# A fitted model's guesses for possibly hypothetical materials

Al0.75In0.25N/Al0.9375In0.0625N heterostructure, strained to In0.0625Al0.9375N (10−10)
functional: ML-HSE06 with spin–orbit coupling
remark: this method failed a lab check
electron barrier from In0.25Al0.75N into In0.0625Al0.9375N: 0.91 eV

Cd0.5625Hg0.4375Te/Mg0.4375Hg0.5625Te heterostructure, strained to CdTe (110)
functional: ML-HSE06 with spin–orbit coupling
remark: this method failed a lab check
electron barrier from Hg0.4375Cd0.5625Te into Hg0.5625Mg0.4375Te: 0.23 eV

Al0.4375In0.5625P/Ga0.9375In0.0625As heterostructure, strained to GaAs (001)
functional: ML-HSE06 with spin–orbit coupling
remark: this method failed a lab check
electron barrier from In0.5625Al0.4375P into In0.0625Ga0.9375As: -0.29 eV

Zn0.625Cd0.375Se/AlAs0.5625Sb0.4375 on AlAs0.375Sb0.625(001)
functional: ML-HSE06 with spin–orbit coupling
remark: this method failed a lab check
electron barrier from Zn0.625Cd0.375Se into AlAs0.5625Sb0.4375: 0.65 eV

In0.6875Ga0.3125As0.5625Sb0.4375/In0.9375Al0.0625As0.625P0.375 heterostructure, strained to InAs0.6875Sb0.3125 (001)
functional: ML-HSE06 with spin–orbit coupling
remark: this method failed a lab check
electron barrier from In0.6875Ga0.3125As0.5625Sb0.4375 into In0.9375Al0.0625As0.625P0.375: 0.02 eV

AlAs0.25Sb0.75/Al0.5625Ga0.4375As0.0625Sb0.9375 on GaSb(001)
functional: ML-HSE06 with spin–orbit coupling
remark: this method failed a lab check
electron barrier from AlAs0.25Sb0.75 into Al0.5625Ga0.4375As0.0625Sb0.9375: 0.13 eV

GaSb/GaAs0.5625P0.4375 on InP(001)
functional: ML-HSE06 with spin–orbit coupling
remark: this method failed a lab check
electron barrier from GaSb into GaAs0.5625P0.4375: -0.43 eV

Al0.75Ga0.25As0.3125Sb0.6875/In0.75Al0.25As0.5Sb0.5 heterostructure, strained to GaSb (001)
functional: ML-HSE06 with spin–orbit coupling
remark: this method failed a lab check
electron barrier from Al0.75Ga0.25As0.3125Sb0.6875 into In0.75Al0.25As0.5Sb0.5: -0.64 eV

GaSb0.6875As0.3125/Al0.5Ga0.5As0.75Sb0.25 heterostructure, strained to InAs (001)
functional: ML-HSE06 with spin–orbit coupling
remark: this method failed a lab check
electron barrier from GaAs0.3125Sb0.6875 into Al0.5Ga0.5As0.75Sb0.25: 0.23 eV

Ga0.8125In0.1875Sb/Al0.9375In0.0625As heterostructure, strained to InP (001)
functional: ML-HSE06 with spin–orbit coupling
remark: this method failed a lab check
electron barrier from In0.1875Ga0.8125Sb into In0.0625Al0.9375As: -0.10 eV

Al0.75In0.25N/In0.1875Al0.25Ga0.5625N heterostructure, strained to In0.0625Ga0.9375N (0001)
functional: ML-HSE06 with spin–orbit coupling
remark: this method failed a lab check
electron barrier from In0.25Al0.75N into In0.1875Al0.25Ga0.5625N: -0.33 eV

In0.1875Ga0.8125As0.3125Sb0.6875/In0.125Al0.8125Ga0.0625As0.5Sb0.5 heterostructure, strained to InAs0.3125P0.6875 (001)
functional: ML-HSE06 with spin–orbit coupling
remark: this method failed a lab check
electron barrier from In0.1875Ga0.8125As0.3125Sb0.6875 into In0.125Al0.8125Ga0.0625As0.5Sb0.5: 0.53 eV

AlP0.125As0.875/AlP0.375As0.625 heterostructure, strained to GaAs (001)
functional: ML-HSE06 with spin–orbit coupling
remark: this method failed a lab check
electron barrier from AlAs0.875P0.125 into AlAs0.625P0.375: -0.13 eV

Ge/Ga0.75Al0.25P heterostructure, strained to GaAs (001)
functional: ML-HSE06 with spin–orbit coupling
remark: this method failed a lab check
electron barrier from Ge into Al0.25Ga0.75P: -0.08 eV

In0.5625Ga0.4375P0.25Sb0.75/In0.5Ga0.5As0.9375Sb0.0625 heterostructure, strained to InAs (001)
functional: ML-HSE06 with spin–orbit coupling
remark: this method failed a lab check
electron barrier from In0.5625Ga0.4375P0.25Sb0.75 into In0.5Ga0.5As0.9375Sb0.0625: -0.52 eV

Al0.75Ga0.25N/Mg0.375Zn0.625O on Al0.1875Ga0.8125N(0001)
functional: ML-HSE06 with spin–orbit coupling
remark: this method failed a lab check
electron barrier from Al0.75Ga0.25N into Mg0.375Zn0.625O: -0.81 eV

Mg0.9375Cd0.0625Te/Hg0.625Cd0.375Se0.25Te0.75 heterostructure, strained to CdTe (001)
functional: ML-HSE06 with spin–orbit coupling
remark: this method failed a lab check
electron barrier from Cd0.0625Mg0.9375Te into Hg0.625Cd0.375Se0.25Te0.75: -1.58 eV

Al0.625Ga0.375As/In0.375Al0.0625Ga0.5625P on In0.5Ga0.5P(001)
functional: ML-HSE06 with spin–orbit coupling
remark: this method failed a lab check
electron barrier from Al0.625Ga0.375As into In0.375Al0.0625Ga0.5625P: -0.05 eV

In0.3125Al0.6875As0.375P0.625/In0.75Al0.25P on Si0.5Ge0.5(110)
functional: ML-HSE06 with spin–orbit coupling
remark: this method failed a lab check
electron barrier from In0.3125Al0.6875As0.375P0.625 into In0.75Al0.25P: 0.07 eV

In0.9375Al0.0625As0.9375Sb0.0625/In0.4375Al0.5625As0.6875Sb0.3125 heterostructure, strained to In0.125Al0.875Sb (001)
functional: ML-HSE06 with spin–orbit coupling
remark: this method failed a lab check
electron barrier from In0.9375Al0.0625As0.9375Sb0.0625 into In0.4375Al0.5625As0.6875Sb0.3125: 0.71 eV

ZnS0.9375Te0.0625/AlSb on InP(001)
functional: ML-HSE06 with spin–orbit coupling
remark: this method failed a lab check
electron barrier from ZnS0.9375Te0.0625 into AlSb: 0.51 eV

Ge0.34375Si0.65625/Ge0.8125Si0.1875 heterostructure, strained to Ge (001)
functional: ML-HSE06 with spin–orbit coupling
remark: this method failed a lab check
electron barrier from Si0.65625Ge0.34375 into Si0.1875Ge0.8125: 0.48 eV

Zn0.4375Cd0.5625Se/AlAs0.0625Sb0.9375 on InP(110)
functional: ML-HSE06 with spin–orbit coupling
remark: this method failed a lab check
electron barrier from Zn0.4375Cd0.5625Se into AlAs0.0625Sb0.9375: 0.71 eV

In0.5Al0.125Ga0.375As/Ga0.375In0.625As heterostructure, strained to InP (001)
functional: ML-HSE06 with spin–orbit coupling
remark: this method failed a lab check
electron barrier from In0.5Al0.125Ga0.375As into In0.625Ga0.375As: -0.20 eV

Al0.25Ga0.75As0.5625P0.1875Sb0.25/Cd0.4375Zn0.5625S heterostructure, strained to GaAs (110)
functional: ML-HSE06 with spin–orbit coupling
remark: this method failed a lab check
electron barrier from Al0.25Ga0.75As0.5625P0.1875Sb0.25 into Zn0.5625Cd0.4375S: -0.54 eV

In0.125Al0.8125Ga0.0625As/In0.6875Ga0.3125As0.125P0.875 on InP(110)
functional: ML-HSE06 with spin–orbit coupling
remark: this method failed a lab check
electron barrier from In0.125Al0.8125Ga0.0625As into In0.6875Ga0.3125As0.125P0.875: -0.57 eV

In0.25Ga0.75As0.3125Sb0.6875/Ga0.125Al0.875Sb heterostructure, strained to InAs (001)
functional: ML-HSE06 with spin–orbit coupling
remark: this method failed a lab check
electron barrier from In0.25Ga0.75As0.3125Sb0.6875 into Al0.875Ga0.125Sb: 0.79 eV

In0.875Ga0.125As0.25P0.75/Al0.3125In0.6875As heterostructure, strained to InP (001)
functional: ML-HSE06 with spin–orbit coupling
remark: this method failed a lab check
electron barrier from In0.875Ga0.125As0.25P0.75 into In0.6875Al0.3125As: 0.07 eV

InAs/Al0.9375Ga0.0625As0.125Sb0.875 heterostructure, strained to InP (110)
functional: ML-HSE06 with spin–orbit coupling
remark: this method failed a lab check
electron barrier from InAs into Al0.9375Ga0.0625As0.125Sb0.875: 0.86 eV

Al0.9375In0.0625As/AlSb heterostructure, strained to InP (001)
functional: ML-HSE06 with spin–orbit coupling
remark: this method failed a lab check
electron barrier from In0.0625Al0.9375As into AlSb: 0.23 eV

AlSb0.9375P0.0625/InSb0.1875As0.8125 heterostructure, strained to InAs (001)
functional: ML-HSE06 with spin–orbit coupling
remark: this method failed a lab check
electron barrier from AlP0.0625Sb0.9375 into InAs0.8125Sb0.1875: -1.31 eV

Zn0.5Cd0.5S0.1875Se0.5625Te0.25/In0.6875Ga0.3125As0.25P0.75 heterostructure, strained to InP (110)
functional: ML-HSE06 with spin–orbit coupling
remark: this method failed a lab check
electron barrier from Zn0.5Cd0.5S0.1875Se0.5625Te0.25 into In0.6875Ga0.3125As0.25P0.75: -0.13 eV